Estimated by a model fitted to DFT

| Compound | Functional | Work of interfacial separation [J/m2] |
|---|---|---|
| CaTi2O4(001) [Cmcm]/Er(0001) [P6_3/mmc] | ML-predicted r2SCAN+rVV10 | 2.5 |
| YCu5(10-10) [P6/mmm]/Hf2S(0001) [P6_3/mmc] | ML-predicted r2SCAN+rVV10 | 3.6 |
| Y2C(0001) [R-3m]/Ac(111) [Fm-3m] | ML-predicted r2SCAN+rVV10 | 1.6 |
| CrB4(001) [Pnnm]/Cu3Au(111) [Pm-3m] | ML-predicted r2SCAN+rVV10 | 3.7 |